Machine-learning estimates, not calculations

crystal  functional  remark  result
P4/nmm ZrSiSe (001) on top of Fm-3m SrO (100)  ML-estimated r²SCAN+rVV10  this method failed a lab check: work of separation  work of separation per unit area 0.58 J m⁻²
I4/mmm TiH$_{2}$ (112) on top of Pm-3m ScPd$_{3}$ (110)  ML-estimated r²SCAN+rVV10  -  work of separation per unit area 2.76 J m⁻²
rutile-type ZnF$_{2}$ (110) with a Li (110) overlayer  ML-estimated r²SCAN+rVV10  this method failed a lab check: a work of adhesion's change between two substrates  interface separation energy 2.31 J m⁻²
P-3m1 SiTe$_{2}$ (0001) on top of Im-3m Ta (110)  ML-estimated r²SCAN+rVV10  -  work of separation per unit area 2.94 J m⁻²